Crystal, Symmetry, Theory, Static dielectric constant ε_0
CuCdScS3, R3m, ML-r²SCAN, 14.8
K3(B12H12)I, R-3m, ML-r²SCAN, 5.62
GdO(NO3), Pcca, ML-r²SCAN+U and HSE06, 9.3
Y4CdGePt2Se11, Pmn21, ML-r²SCAN and r²SCAN+rVV10, 17.1
Al6Sn4Sb2Pb3O21, R32, ML-r²SCAN, 14.0
LiScSi2O6 clinopyroxene, C2/c, ML-r²SCAN, 9.2
Ca2CuWO6, P2_1/c, ML-r²SCAN+U and HSE06, 24.2
calcium uranate, Cmmm, ML-r²SCAN, 14.2
ZrRu2O6, Amm2, ML-r²SCAN+U and HSE06, 28.5
manganese metavanadate, P-1, ML-r²SCAN+U and HSE06, 16.8
AgBe3AlO5, Ibam, ML-r²SCAN, 8.2
Sr3ZnO4, R-3c, ML-r²SCANh, 14.6